compound; theory; remark; predicted Tauc band gap [eV]
amorphous In51Ga25Sn14W10 oxide; ML-r2SCAN with HSE06's shift; "a learned potential made the glass; this method failed a lab check"; 3.0
amorphous Ti41S33Zr26 oxide; ML-r2SCAN with HSE06's shift; "a learned potential made the glass; this method failed a lab check"; 4.2
non-crystalline Ta₀.₆₄La₀.₂Zr₀.₁₆O₂.₂₂; ML-r2SCAN with HSE06's shift; "a learned potential made the glass; this method failed a lab check"; 4.8
amorphous Sb oxynitride with 48% N; ML-r2SCAN with HSE06's shift; "a learned potential made the glass; this method failed a lab check"; 2.4
amorphous Zr77Bi23 oxynitride with 5% N; ML-r2SCAN with HSE06's shift; "a learned potential made the glass; this method failed a lab check"; 3.7
non-crystalline B₀.₃₆La₀.₃₃Zr₀.₃₁O₁.₆₆; ML-r2SCAN with HSE06's shift; "a learned potential made the glass; this method failed a lab check"; 5.5
amorphous titanium sodium aluminum magnesium oxide (Na/(Ti+Na+Al+Mg) = 0.27, Al/(Ti+Na+Al+Mg) = 0.22, Mg/(Ti+Na+Al+Mg) = 0.12); ML-r2SCAN with HSE06's shift; "a learned potential made the glass; this method failed a lab check"; 4.6
non-crystalline silicon boron oxynitride (B/(Si+B) = 0.07, N/(N+O) = 0.1); ML-r2SCAN with HSE06's shift; "a learned potential made the glass; this method failed a lab check"; 6.6
non-crystalline silicon aluminum boron oxynitride (Al/(Si+Al+B) = 0.23, B/(Si+Al+B) = 0.22, N/(N+O) = 0.36); ML-r2SCAN with HSE06's shift; "a learned potential made the glass; this method failed a lab check"; 5.4
non-crystalline Te₀.₄₁S₀.₂₇Sb₀.₂₄Lu₀.₀₈; ML-r2SCAN with HSE06's shift; "a learned potential made the glass; this method failed a lab check"; 0.9
non-crystalline zirconium barium hafnium oxynitride (Ba/(Zr+Ba+Hf) = 0.36, Hf/(Zr+Ba+Hf) = 0.24, N/(N+O) = 0.3); ML-r2SCAN with HSE06's shift; "a learned potential made the glass; this method failed a lab check"; 3.4
non-crystalline La₀.₄₇Hf₀.₄₁Ti₀.₁₂O₁.₇₇; ML-r2SCAN with HSE06's shift; "a learned potential made the glass; this method failed a lab check"; 4.7
non-crystalline Zr₀.₄₃Pb₀.₃₃Nb₀.₂₄O₁.₇₉; ML-r2SCAN with HSE06's shift; "a learned potential made the glass; this method failed a lab check"; 3.8
non-crystalline Al₀.₄₃Pb₀.₄Y₀.₁₇O₁.₃; ML-r2SCAN with HSE06's shift; "a learned potential made the glass; this method failed a lab check"; 3.3
non-crystalline Ta₀.₆₆Hf₀.₂₅Ba₀.₀₉O₂.₂₄; ML-r2SCAN with HSE06's shift; "a learned potential made the glass; this method failed a lab check"; 4.8
non-crystalline La₀.₅₅Mg₀.₄₁Ta₀.₀₄O₁.₃₃; ML-r2SCAN with HSE06's shift; "a learned potential made the glass; this method failed a lab check"; 5.0